Calculated results with some random noise added

Crystal & Space group & System & Method & Remark & Result \\
\hline
zinc-blende gallium arsenide & - & O–Si complex (O(As)–Si(As)) & approximate HSE06 & - & binding energy (positive if they attract) (between neutral defects) 1.51 eV \\
m-hafnium oxide & - & Sc–Sr complex (Sc(Hf)–Sr(Hf)) & approximate HSE06 & - & binding energy (positive if they attract) (Fermi level at the conduction band's bottom) -0.46 eV \\
alpha-alumina & R-3c & Zr–Zr complex (Zr(Al)–Zr(Al)) & approximate HSE06 & - & binding energy (positive if they attract) (Zr_Al(0) + Zr_Al(+1) → Zr_Al–Zr_Al(+1)) 0.92 eV \\
IGZO & P2/m & Ga–O complex (Ga(Zn)–O(i)), an ordered alloy & approximate HSE06 & - & binding energy (positive if they attract) (between neutral defects) 0.53 eV \\
4H-silicon carbide & - & silicon divacancy (V(Si)–V(Si)) & approximate HSE06 & v_Si–v_Si(-1) can rearrange into a lower defect; the host may rearrange around v_Si–v_Si(-1); v_Si can rearrange into a lower defect & binding energy (positive if they attract) (v_Si(-1) + v_Si(0) → v_Si–v_Si(-1)) 0.29 eV \\
cubic diamond (carbon) & - & Al–Ge complex (Al(C)–Ge(C)) & approximate HSE06 & - & binding energy (positive if they attract) (Al_C(+1) + Ge_C(0) → Al_C–Ge_C(+1)) 1.45 eV \\
cubic boron arsenide & F-43m & As–Be complex (As(B)–Be(B)) & approximate HSE06 & - & binding energy (positive if they attract) (between neutral defects) 1.7 eV \\
2H-MoS2 & P63/mmc & Nb on Mo's site next to P on S's site & approximate HSE06 & - & binding energy (positive if they attract) (Nb_Mo(-1) + P_S(-1) → Nb_Mo–P_S(-2)) -1.03 eV \\
monoclinic ZrO2 & P21/c & F on O's site next to N on O's site & approximate HSE06 & - & binding energy (positive if they attract) (between neutral defects) 3.51 eV \\
wurtzite gallium nitride & P63mc & Be–P complex (Be(Ga)–P(N)) & approximate HSE06 & Be_Ga–P_N can rearrange into a lower defect & binding energy (positive if they attract) (Be_Ga(0) + P_N(+1) → Be_Ga–P_N(+1)) 1.62 eV \\
cubic indium oxide & - & Al–Ga complex (Al(In)–Ga(In)) & approximate HSE06 & - & binding energy (positive if they attract) (Fermi level at the host's own trapped hole's level) 0.15 eV \\
ordered Hf0.5Zr0.5O2 & Pc & Al–Ga complex (Al(Hf)–Ga(Hf)), an ordered alloy & approximate HSE06 & some electrons of Al_Hf–Ga_Hf(-4) may be the host's own; Al_Hf–Ga_Hf(-4) may not be converged; some electrons of Ga_Hf(-3) may be the host's own; the host may rearrange around Ga_Hf(-3) & binding energy (positive if they attract) (Fermi level at the conduction band's bottom) 0.63 eV \\